Surrogate-model predictions

When the phase III KNO3 (11-20)/rhombohedral RbSmO2 (10-14) interface is calculated with surrogate r2SCAN+rVV10, the work of separation is 0.6 J/m². We ran surrogate r2SCAN+rVV10 on Pm-3m LaZn(110) on R-3m NaN3(01-12) (remark: this method failed a lab check: work of separation) and found that its work of separation is 0.82 J/m². We ran surrogate r2SCAN+rVV10 on P4/mbm Nb3Si2(100) on Fm-3m TaC(100) and found that its work of separation is 3.02 J/m². When the zircon-type TbVO4 (110)/rhombohedral Ba3Nb2O8 (0001) interface is calculated with surrogate r2SCAN+rVV10, the work of separation is 0.76 J/m². When the hexagonal Ta2GaC (0001)/bcc V (111) interface is calculated with surrogate r2SCAN+rVV10, the work of separation is 4.71 J/m². We ran surrogate r2SCAN+rVV10 on the hexagonal MoSe2 (0001)/cubic NaCl (100) interface and found that its work of separation is 0.26 J/m². When Ca(001) on LaInO3(001) (orthorhombic perovskite structure) is calculated with surrogate r2SCAN+rVV10 (remark: this method failed a lab check: a work of adhesion's change between two substrates), the work of separation is 2.4 J/m². We ran surrogate r2SCAN+rVV10 on Cmcm ScGe(010) on P21/c Pd7Se2(001) and found that its work of separation is 3.11 J/m². We ran surrogate r2SCAN+rVV10 on Cu(001) on Ta2O5(100) (B-type pentoxide structure) (remark: this method failed a lab check: a work of adhesion's change between two substrates) and found that its work of separation is 1 J/m². When Fm-3m ZrC(100) on Fm-3m Na2O(111) is calculated with surrogate r2SCAN+rVV10 (remark: this method failed a lab check: work of separation), the work of separation is 0.61 J/m². When the orthorhombic RuB2 (110)/cubic V3Ge (110) interface is calculated with surrogate r2SCAN+rVV10, the work of separation is 5.37 J/m². We ran surrogate r2SCAN+rVV10 on P21/m PbTi3O7(001) on Fd-3m Si(100) and found that its work of separation is 1.76 J/m². We ran surrogate r2SCAN+rVV10 on the MAX-phase V2GaC (0001)/fcc Ag (111) interface and found that its work of separation is 3.56 J/m². When Mo (110)/LaInO3 (100) (orthorhombic perovskite type) is calculated with surrogate r2SCAN+rVV10 (remark: this method failed a lab check: a work of adhesion's change between two substrates), the work of separation is 2.53 J/m². We ran surrogate r2SCAN+rVV10 on the bcc Li (110)/cubic VH2 (111) interface and found that its work of separation is 1.45 J/m². We ran surrogate r2SCAN+rVV10 on the orthorhombic Pd7Se4 (010)/tetragonal Li2CN2 (101) interface (remark: this method failed a lab check: work of separation) and found that its work of separation is 0.56 J/m². We ran surrogate r2SCAN+rVV10 on Pm-3m ErMg(111) on P21/c La2Si2O7(001) (remark: this method failed a lab check: work of separation) and found that its work of separation is 2.07 J/m². We ran surrogate r2SCAN+rVV10 on P63/mmc Mo2GaC(0001) on P63/mmc Ru(10-10) and found that its work of separation is 5.85 J/m². When the α-Pt2Si (112)/cubic SrMg (100) interface is calculated with surrogate r2SCAN+rVV10, the work of separation is 3.24 J/m². We ran surrogate r2SCAN+rVV10 on Pm-3m TiRu(111) on R-3 CrCl3(0001) (remark: this method failed a lab check: work of separation) and found that its work of separation is 0.76 J/m². When Ti (0001)/TaN (10−11) (ε-TaN structure) is calculated with surrogate r2SCAN+rVV10 (remark: this method has passed no lab check, and failed one on pairs that react), the work of separation is 4.74 J/m². We ran surrogate r2SCAN+rVV10 on the cubic MgSe2 (110)/half-Heusler YNiSb (110) interface and found that its work of separation is 1.89 J/m². We ran surrogate r2SCAN+rVV10 on Be (0001)/CaTiO3 (001) (orthorhombic perovskite type) (remark: this method failed a lab check: a work of adhesion's change between two substrates) and found that its work of separation is 1.07 J/m². When Im-3m Cs(110) on Fm-3m ZrO2(110) is calculated with surrogate r2SCAN+rVV10 (remark: this method failed a lab check: work of separation), the work of separation is 0.53 J/m². We ran surrogate r2SCAN+rVV10 on the cubic C (100)/cubic CsCl (100) interface and found that its work of separation is 0.59 J/m². When the cubic TiRu (111)/tetragonal TlInTe2 (100) interface is calculated with surrogate r2SCAN+rVV10 (remark: this method failed a lab check: work of separation), the work of separation is 2.36 J/m². We ran surrogate r2SCAN+rVV10 on I4/mcm CoSn2(110) on R-3c Ni3C(10-14) and found that its work of separation is 3.38 J/m². We ran surrogate r2SCAN+rVV10 on Pnma Cr3C2(100) on Pm-3m ScRh3(110) and found that its work of separation is 4.95 J/m². When the orthorhombic Sc2Se3 (001)/cubic SnTe (100) interface is calculated with surrogate r2SCAN+rVV10, the work of separation is 0.48 J/m². We ran surrogate r2SCAN+rVV10 on Pm-3m CoAl(110) on Fm-3m ScSe(100) and found that its work of separation is 1.89 J/m². When the hexagonal MnSb (10-11)/cubic LaSe (100) interface is calculated with surrogate r2SCAN+rVV10, the work of separation is 1.65 J/m². When the cuprite Cu2O (110)/tetragonal PtS (100) interface is calculated with surrogate r2SCAN+rVV10, the work of separation is 1.81 J/m².